Note: every value here is a machine-learned estimate of the named method's result; none was calculated or measured. Some random noise has been added.

Question: For selenium on the Si sublattice sitting between the amorphous Y0.8Al0.2O1.5 film and the Si(001) surface (remark: an idealized interface; a learned potential made the glass), what is the best-site segregation energy in ML-estimated DFT-r2SCAN? Answer: -0.59 eV.
What does ML-estimated DFT-HSE06 give for the binding energy (positive if they attract) (between neutral defects) of a H–Co defect pair (H<sub>Ge</sub>–Co<sub>i</sub>) in diamond-cubic Ge (Fd-3m)? 2.50 eV.
We consider an extra tungsten atom between lattice sites where VNi2Ga meets SiGe(110) (remark: an idealized interface), for which the ML-estimated DFT-r2SCAN interface segregation energy (referenced to the dopant inside the semiconductor, negative if the best interface site attracts it) is -1.9 eV.
The predicted impurity-modified work of separation for the Cr(110)/Si3N4(10-10) (β-silicon nitride type) interface after the addition of 1.2e15 atoms/cm² of hydrogen (remark: not checked against measurements), using ML-estimated DFT-r2SCAN, is 1.9 J/m².
In ML-estimated DFT-HSE06, the pairing energy for neutral defects (isolated defects minus complex) associated with Au on Sr's site next to C on Ti's site in tetragonal SrTiO3 (I4/mcm) is 0.8 eV.
In the ML-estimated DFT-r2SCAN description of the Nb_i defect placed at the K-on-Si(001) interface (remark: an idealized interface), the segregation energy is about -0.34 eV.
For the segregation energy (negative when the best interface site is more stable than a site inside the semiconductor) of indium substituting for Ge at the interface of Ge(111) with an overlayer of TiSi2 (remark: an idealized interface), ML-estimated DFT-r2SCAN yields -0.7 eV.
This section concerns Ti on Ge's site next to interstitial Hf in diamond-cubic Ge (Fd-3m), whose Eb for neutral defects (positive means attraction) in ML-estimated DFT-HSE06 is about 1.1 eV.
With exchange and correlation described by ML-estimated DFT-r2SCAN, the bulk-to-interface transfer energy (dopant energy at the best interface site minus that in the semiconductor) for a single zinc atom replacing Si placed at the TaN-on-Si(111) interface (remark: an idealized interface) is -3.1 eV.
This section concerns a nearest-neighbor Ag_i–Cl_O pair in cubic Y2O3 (Ia-3), whose binding energy E_b (neutral pair from neutral constituents, positive means attraction) in ML-estimated DFT-HSE06 is about -0.3 eV.
According to ML-estimated DFT-HSE06, the pair binding energy (neutral pair from neutral constituents, positive means attraction) for a nearest-neighbor Bi_Ge–Se_Ge pair in zincblende Si0.5Ge0.5 (an ordered alloy) equals about 0.03 eV.
